Values estimated by a neural network for materials that may not exist.

Formula, Symmetry, System, Functional, Remark, Result
tetragonal NiAl3Pt2(001) surface, "P4/mmm, tetragonal", -, ML-r2SCAN meta-GGA, -, work function 4.78 eV
monoclinic BiAuO2, "C2/m, monoclinic", -, ML-r2SCAN meta-GGA, -, shear modulus 16.8 GPa
rhombohedral Ca4NiO6, "R-3c, rhombohedral", -, ML-r²SCAN+U, -, static dielectric constant 15.1
TiN (001) in contact with delafossite-structured PtCoO2 (11−20), -, -, ML-r²SCAN+rVV10, this method failed a lab check, work of separation 2.42 J/m²
Ac2CaO6, C2/m, -, ML-HSE06 hybrid DFT, -, predicted band gap 4.73 eV
"interface of Ba0.5Pb0.5Hf0.5Ti0.5O3 with LaAlxSc1−xO3 (x = 0.25), strained to PrScO3 (001)", -, -, an ML model of a dielectric-dependent hybrid + SOC, this method failed a lab check, hole barrier from the first layer into the second 0.58 eV
Sr3LaWN5, P4/m, "neutral N vacancy, N-rich", ML-r2SCAN meta-GGA, -, formation energy 2.77 eV
melt-quenched amorphous Si0.79Y0.21O1.43N0.31, -, -, ML-r2SCAN meta-GGA, a learned potential made the glass, predicted gap with tail states 3.85 eV
amorphous In9Se67S24, -, -, ML-r²SCAN+rVV10, a learned potential made the glass, formation energy -0.02 eV/atom
Ru host with S solute at T = 450 K, -, -, ML-r2SCAN meta-GGA, -, free energy of segregation to grain boundaries -1.70 eV
amorphous Zr68C32 oxide, -, -, ML-r2SCAN meta-GGA, a learned potential made the glass, static dielectric constant 17.5
triclinic LiTiO(PO4), -, (10-1) facet, ML-RPBE, -, adsorption energy of O by RPBE 3.11 eV
cubic ZnIn2S4, "Fd-3m, cubic", temperature: 300, ML-r²SCAN+rVV10, -, mean lattice thermal conductivity with one isotope of each element at 300 K by the Boltzmann equation in r2SCAN 7.0 W/(m K)
trigonal Pt4AgAu, "P3m1, trigonal", -, ML-r2SCAN meta-GGA, -, predicted band gap 0.00 eV
monoclinic Sc3NbSbAu3O13, "Cc, monoclinic", at a temperature of 300 K, ML-r2SCAN meta-GGA, -, isotopically pure lattice thermal conductivity 3.8 W/(m K)
LaRhCd3, P21/m, (201) surface, ML-RPBE, -, adsorption energy of H by RPBE -0.25 eV
tetragonal Ni5Al4Ge, "P4/m, tetragonal", -, ML-r2SCAN meta-GGA, -, bulk modulus 175 GPa
monoclinic Si4SnZn3, "Pm, monoclinic", -, ML-HSE06 hybrid DFT, -, predicted band gap 0.04 eV
"interface of InSb with InxGa1−xP (x = 0.3125), strained to GaAs (110)", -, -, ML-HSE06 + SOC, this method failed a lab check, electron barrier from the first layer into the second 0.74 eV
monolayer PtTe2 in contact with Sb (01-12), -, -, ML-r²SCAN+rVV10 with HSE06 band edges, this method failed a lab check, electron barrier 0.56 eV
tetragonal Ca4TeO7(101) surface, "P42/mcm, tetragonal", from the bulk band edges, ML-HSE06 hybrid DFT, -, ionization potential 5.89 eV
monoclinic CoVO4, "Cc, monoclinic", -, ML-r²SCAN+rVV10, -, formation energy -1.90 eV/atom
"melt-quenched amorphous Ta2O5–ZrO2–B2O3 (37.7 mol% Ta2O5, 46.2 mol% ZrO2, 16.2 mol% B2O3)", -, -, ML-r²SCAN+rVV10, a learned potential made the glass, density 6.17 g/cm³
monolayer MoSSe (Se side down) in contact with NbS2, -, -, ML-r²SCAN+rVV10, -, unrelaxed work of separation 0.36 J/m²
Lu3Si5 on top of InGaAs2 (110), -, -, ML-r2SCAN meta-GGA, -, interface energy 0.04 J/m²
hexagonal Mg2SeSn3(10-12) surface, "P63/mmc, hexagonal", -, ML-r2SCAN meta-GGA, -, work function 4.07 eV
KNb2Cl11, P-1, -, ML-r²SCAN+rVV10, -, shear modulus 7.0 GPa
Sr2Cd4Mn2As2Te5, C2/m, -, ML-HSE06 hybrid DFT, -, predicted band gap 1.62 eV
Sb3Rh on amorphous SiO2, -, -, ML-r2SCAN meta-GGA, a learned potential made the glass, unrelaxed work of separation 0.04 J/m²
melt-quenched amorphous Ca0.66Ti0.34O0.32N0.68, -, -, ML-r²SCAN+rVV10, a learned potential made the glass, Young's modulus 81 GPa
hexagonal Hf2Al, "P63/mmc, hexagonal", -, ML-r2SCAN meta-GGA, -, plasma frequency 4.00 eV
melt-quenched amorphous W45Te32Se23 (at.%), -, -, ML-r²SCAN+rVV10, a learned potential made the glass, density 9.44 g/cm³